* SmAuMo (P21): ML-DFT-r2SCAN formation energy with SOC -0.44 eV atom⁻¹
* Al16GaCoIr4 (P-1): ML-DFT-r2SCAN formation energy with SOC -0.52 eV atom⁻¹